# ML estimates for known or invented materials

We ran ML-r²SCAN+rVV10 shifted to the HSE06 gap on triclinic C₂₀H₂₀MnS₆O₁₀ in P-1 and found that its threshold energy for direct absorption of 10 per micrometer is 3.70 eV.
When tetragonal V₂Pt₉S in P4/mmm is calculated with ML-DFT-r2SCAN, the cohesive energy E_c is 5.74 eV per atom.